Surrogate-model predictions for materials that may not exist (not first-principles results):

ML-r2SCAN+rVV10 gives monoclinic ZnSc4Se2S [P2/m] a worst-axis resistivity scaling figure of merit ρ_0 × λ of 32 ×10⁻¹⁶ Ω m².
ML-r²SCAN gives tetragonal PtSeAt [P42/mmc] a reflectance (λ = 550 nm) of 47 %.